Surrogate-model predictions for materials that may not exist (not first-principles results).

With ML-r2SCAN+U, we obtain for ordered Cu3Sn0.5Si0.5Ta3O11 in R-3 an enthalpy of formation of -2.38 eV per atom.
Calculations on C10H18O4 in P-1 with ML-r2SCAN+rVV10 yield an enthalpy of formation of -0.36 eV per atom.
Calculations on Hf2CrSn4Ir in P-1 with ML-r2SCAN meta-GGA yield an enthalpy of formation of -0.26 eV per atom.
With ML-r2SCAN meta-GGA, we obtain for PtSc2O4 in I4/mmm an enthalpy of formation of -2.65 eV per atom.